Properties predicted by machine learning for real and hypothetical materials (not simulated directly).

ZrTa<sub>3</sub>Rh<sub>2</sub> (space group I4/mmm, no. 139) / ML-r²SCAN / predicted band gap 0.00 eV
AlN(000-1) covered by Pd<sub>3</sub>Pb / ML-r²SCAN / interface energy E<sub>int</sub> 1.96 J/m2
amorphous Si1O0.44N1.04 on Si / ML-r²SCAN with hybrid band edges, after melting in r²SCAN (remark: this method failed a lab check) / conduction-edge offset (insulator relative to the semiconductor) 2.10 eV
TaAg<sub>2</sub>AsW<sub>2</sub>O<sub>12</sub> (space group P-31c, no. 163), (30-31) facet, from the bulk band edges / ML-r²SCAN / IP 6.66 eV
monolayer WSi2N4 on NbN(100) / ML-r²SCAN+rVV10 / work of adhesion W<sub>adh</sub> for rigid separation 0.57 J/m2
interface of In<sub>0.5625</sub>Ga<sub>0.4375</sub>As with Si<sub>0.90625</sub>Sn<sub>0.09375</sub>, coherently strained to (001)-oriented InP / ML-HSE06 + SOC (remark: this method failed a lab check) / E<sub>v</sub>(first layer) - E<sub>v</sub>(second layer) -0.14 eV
BaNi<sub>2</sub>(P<sub>2</sub>O<sub>7</sub>)F<sub>2</sub> (space group Pmmn, no. 59) / ML-r²SCAN+U / m<sub>e</sub>* 29 m₀
Ti<sub>0.9</sub>B<sub>0.1</sub>O<sub>1.19</sub>N<sub>0.51</sub> in contact with GaSb / ML-r²SCAN with hybrid band edges (remark: a learned potential made the glass; this method failed a lab check) / conduction-edge offset (insulator relative to the semiconductor) 0.55 eV
HfNbSi (space group I4/mmm), (001) surface / ML-RPBE / E<sub>ads</sub>(H) from RPBE -0.40 eV
Cr(110) on Sb2O3(100) (valentinite structure) / ML-r²SCAN+rVV10 with HSE06 band edges / electron barrier height 1.03 eV
Li<sub>2</sub>Sc<sub>2</sub>TiS<sub>6</sub> (space group C2/m, no. 12), vacancy-mediated Ti self-diffusion, ion charge: 3, path: the easiest / ML-r²SCAN+rVV10 on a learned potential's paths / migration energy ΔE<sub>m</sub> 1.43 eV
a-Zr<sub>34</sub>H<sub>49</sub>Si<sub>17</sub> (mass density 2.353 g cm⁻³) / ML-r²SCAN+rVV10 (remark: a learned potential made the glass) / Young's modulus 138 GPa
K2PbF4 (space group P21/c) / ML-r²SCAN / bulk modulus B 28.2 GPa
bilayer Sr2CuSe2I2 / ML-r²SCAN+rVV10 (remark: this method failed a lab check) / energy per unit area required to separate the layers 0.259 J/m2
WS<sub>2</sub>O<sub>8</sub> (space group C2/m, no. 12) / ML-HSE / ε<sub>∞</sub> 3.04
interface of In<sub>0.875</sub>Ga<sub>0.125</sub>As with Zn<sub>0.3125</sub>Cd<sub>0.6875</sub>Te, coherently strained to (110)-oriented InSb / ML-HSE06 + SOC (remark: this method failed a lab check) / E<sub>v</sub>(first layer) - E<sub>v</sub>(second layer) 0.34 eV
CuAu6In (space group P4/mmm) / ML-r²SCAN / bulk modulus B 140 GPa
WSe<sub>2</sub>(0001)/Cs(110) / ML-r²SCAN+rVV10 (remark: this method failed a lab check) / work per unit area to separate the interface into two free surfaces 0.55 J/m2
BaPd<sub>2</sub>S<sub>4</sub> (space group P2<sub>1</sub>/m, no. 11), P replacing S (P<sub>S</sub>) / ML-r²SCAN with HSE06 band edges (remark: further charges may be stable) / (0/1-) defect level above the top of the valence band 1.21 eV
MgFeBi4 (space group P21/c), (110) surface / ML-r²SCAN+rVV10 / γ<sub>surf</sub> 0.51 J/m2
ZrSiO<sub>4</sub> (space group I4<sub>1</sub>/a, no. 88), N replacing O (N<sub>O</sub>) / ML-HSE (remark: further charges may be stable) / (1+/0) defect level above the top of the valence band 1.43 eV
SnB<sub>4</sub>O<sub>7</sub> (space group Pmn2<sub>1</sub>, no. 31), In replacing O (In<sub>O</sub>), in the growth that favours it most / ML-r²SCAN with HSE06 band edges (remark: further charges may be stable) / formation energy (E<sub>F</sub> = E<sub>g</sub>/2) 6.40 eV
amorphous Si50La25Ta25 oxide / ML-r²SCAN (remark: a learned potential made the glass) / predicted band gap E<sub>g</sub> including band-tail states 4.13 eV
Nb<sub>2</sub>Cu<sub>6</sub>W<sub>3</sub>C<sub>2</sub>O<sub>8</sub> (space group R-3c, no. 167) / ML-r²SCAN+U, with HSE06's ε∞ / low-frequency dielectric constant 14.2